Surrogate-model predictions

With estimated r2SCAN+rVV10, we obtain for spinel-structured MgAl2O4(001) with a CoAl(110) overlayer (remark: this method failed a lab check: a work of adhesion's change between two substrates) a work of separation W_sep of 0.7 J/m^2.
With estimated r2SCAN+rVV10, we obtain for GeSb2Te4(0001) on top of Cu2ZnGeS4(001) a work of separation W_sep of 0.4 J/m^2.
With estimated r2SCAN+rVV10, we obtain for Pm-3m ScPt3(100) on P21/c MoO2(010) a work of separation W_sep of 2.3 J/m^2.
Calculations on Pm-3m MgAu(110) on Fm-3m CoSi2(110) with estimated r2SCAN+rVV10 yield a work of separation W_sep of 2.3 J/m^2.
Calculations on P63/mmc Ru(0001) on Pm-3m YAg(100) with estimated r2SCAN+rVV10 yield a work of separation W_sep of 3.8 J/m^2.
Calculations on NbSb2(20-1) on top of hexagonal C(0001) with estimated r2SCAN+rVV10 yield a work of separation W_sep of 0.4 J/m^2.
With estimated r2SCAN+rVV10, we obtain for Ru(10-10) on top of RuGa2(111) (remark: this method failed a lab check: work of separation) a work of separation W_sep of 3.9 J/m^2.
With estimated r2SCAN+rVV10, we obtain for PdCoO2(01-15) on top of HoRh(110) a work of separation W_sep of 3.4 J/m^2.
With estimated r2SCAN+rVV10, we obtain for TiAl3(112) on top of TaN(10-11) (P-62m) a work of separation W_sep of 3.1 J/m^2.
Calculations on I4/mmm ZrH2(101) on I-42d SiO2(001) with estimated r2SCAN+rVV10 (remark: this method failed a lab check: work of separation) yield a work of separation W_sep of 1.8 J/m^2.
Calculations on YZn(110) on top of cubic CdSe(110) with estimated r2SCAN+rVV10 (remark: this method failed a lab check: work of separation) yield a work of separation W_sep of 1.7 J/m^2.
With estimated r2SCAN+rVV10, we obtain for VIr3(100) on top of Pt(111) a work of separation W_sep of 5.7 J/m^2.
Calculations on Pnnm CaCl2(100) on I-4 ZnIn2Te4(001) with estimated r2SCAN+rVV10 yield a work of separation W_sep of 0.2 J/m^2.
With estimated r2SCAN+rVV10, we obtain for Fm-3m TaN(100) on Fm-3m La(111) a work of separation W_sep of 2.5 J/m^2.
With estimated r2SCAN+rVV10, we obtain for Fm-3m YN(100) on R-3c Ga2O3(10-11) a work of separation W_sep of 1.7 J/m^2.
Calculations on ZrMo2(110) on top of TiSi2(021) (Cmcm) with estimated r2SCAN+rVV10 yield a work of separation W_sep of 4.5 J/m^2.
Calculations on FePd(001) on top of AlO2H(100) with estimated r2SCAN+rVV10 (remark: this method failed a lab check: work of separation) yield a work of separation W_sep of 0.8 J/m^2.
With estimated r2SCAN+rVV10, we obtain for ThSe(100) on top of Ir4Si5(001) a work of separation W_sep of 2.1 J/m^2.
With estimated r2SCAN+rVV10, we obtain for R-3m Sb(0001) on Imm2 Cu2SnTe3(101) a work of separation W_sep of 0.5 J/m^2.
Calculations on BaPd(010) on top of Cu3VSe4(110) with estimated r2SCAN+rVV10 (remark: this method failed a lab check: work of separation) yield a work of separation W_sep of 1.4 J/m^2.
Calculations on I-42d MgSiAs2(101) on F-43m ScNiBi(100) with estimated r2SCAN+rVV10 yield a work of separation W_sep of 1.6 J/m^2.
Calculations on MgTiO3(0001) on top of ZnV2O6(201) with estimated r2SCAN+rVV10 yield a work of separation W_sep of 1.1 J/m^2.
With estimated r2SCAN+rVV10, we obtain for HgCdO2(11-1) on top of HgCdTe2(100) [zincblende (110)] a work of separation W_sep of 0.7 J/m^2.
With estimated r2SCAN+rVV10, we obtain for Zr(10-10) on top of Tc(10-11) a work of separation W_sep of 4.9 J/m^2.
Calculations on Na3As(10-10) on top of BaI2(001) with estimated r2SCAN+rVV10 yield a work of separation W_sep of 0.5 J/m^2.
With estimated r2SCAN+rVV10, we obtain for P63/mmc GaSe(0001) on C2/c ZrMo2O8(20-1) a work of separation W_sep of 0.2 J/m^2.
With estimated r2SCAN+rVV10, we obtain for I4/mcm Mo5Si3(101) on P63/mmc Mg(0001) a work of separation W_sep of 2.4 J/m^2.
With estimated r2SCAN+rVV10, we obtain for cubic TaN(100) on top of Fe3Si(110) a work of separation W_sep of 2.9 J/m^2.
Calculations on TbMg(110) on top of NiSi3P4(101) with estimated r2SCAN+rVV10 (remark: this method failed a lab check: work of separation) yield a work of separation W_sep of 2.6 J/m^2.
Calculations on Pt2Ge3(100) on top of Ti2N(110) with estimated r2SCAN+rVV10 yield a work of separation W_sep of 4.9 J/m^2.
With estimated r2SCAN+rVV10, we obtain for Fm-3m Cu(110) on I-42d AgInSe2(101) (remark: this method failed a lab check: work of separation) a work of separation W_sep of 1.6 J/m^2.
Calculations on P4/ncc Sr3SiO5(110) on Pca21 HfO2(210) with estimated r2SCAN+rVV10 yield a work of separation W_sep of 1.7 J/m^2.